Rh2Pd5Au5 (C2/m)
functional: ML-r²SCAN
interband ε2 (2 eV): 19.2

EuTi2 (Cmm2)
functional: ML-r²SCAN
interband ε2 (2 eV): 22.3